Estimates, from a fitted model

# ML-estimated thermal expansion coefficient [10⁻⁶/K]; ML-estimated bulk modulus [GPa]; ML-estimated formation energy [eV/at.]; ML-estimated mean atomic volume [Å³/atom]; ML-estimated Debye temperature [K]
Mg10Ta6O25 | 8.8 150 -3.1 11.0 508
Mo0.8Ta0.2C0.98 | 5.9 349 -0.28 10.5 697
IrNF3 | 17.0 45.7 -1.1 12.7 239
Na0.98Zn0.6Mn0.4O2 | 13.8 98 -1.9 11.1 463
Sr2CaIn2As4 | 14.1 46.6 -0.9 27 235
SiC0.8N0.2 (F-43m, #216) | 3.5 214 -0.48 10.4 1029
CuH6SeO7 | 17.8 32.4 -1.0 9.4 358
KY0.3Ho0.7W2O8 | 9.9 110 -2.7 13.2 317
Ba5Ga6O14 | 8.6 81 -2.7 16.2 320
CaIrF6 | 24.4 12.4 -2.6 15.0 208
Li2Si (P6/mmm, #191) | 22.7 35.1 -0.24 15.6 559
Ca2Mn | 20.1 27.3 -0.01 32 245
K2Sr6As2Au2O15 | 15.1 70 -2.2 15.7 324
Y0.778Lu0.219Yb0.003V0.9As0.1O4 | 4.6 135 -3.1 13.2 454
YbScO3 | 8.3 177 -3.8 12.0 496
Ti2Mo2RuI4O22 | 14.0 46.1 -1.5 14.2 313
Ba2DyTaO6 | 7.0 155 -3.5 15.2 422
Sm2NiO4 | 11.6 147 -3.0 12.6 389
Sr2SnO3 | 12.7 58 -2.6 17.9 296
Hf0.7Nb0.3C0.94 | 7.5 258 -1.0 12.2 593
Nb1.7Ta0.3O5 | 2.0 140 -2.9 13.7 442
Cr0.1As3Co0.9 | 9.3 122 -0.24 17.1 402
KGd(SO4)2 | 16.1 54 -2.4 13.1 365
Tb2Eu3Ta3O15 | 6.6 156 -3.6 12.9 392